Machine-learning estimates, not calculations

formula, space group, system, method, remark, result
beta-Ga2O3, C2/m, Re on Ga's site next to Y on Ga's site, estimated HSE06, shallow levels aren't counted, transition level above valence band (+2/+1) 2.48 eV
MgO, Fm-3m, nearest-neighbor pair of a Na_i interstitial and Ag on the Mg site, surrogate HSE06, -, binding energy (positive if they attract) (Ag_Mg(+1) + Na_i(+1) → Ag_Mg–Na_i(+2)) -0.23 eV
rutile GeO2, P42/mnm, silicon substituting for oxygen next to substitutional zirconium on the germanium sublattice, estimated HSE06, -, pair binding energy (Si_O(+6) + Zr_Ge(0) → Si_O–Zr_Ge(+6)) 0.48 eV
monoclinic ZrO2, P21/c, nearest-neighbor pair of Nb at a Zr site and a Cl atom occupying an O site, ML-HSE06, -, charge-conserving binding energy for Cl_O(-1) + Nb_Zr(-1) → Cl_O–Nb_Zr(-2) 0.53 eV